Datasheet — Zr0.75Hf0.25
ML-estimated Debye temperature ........ 247 K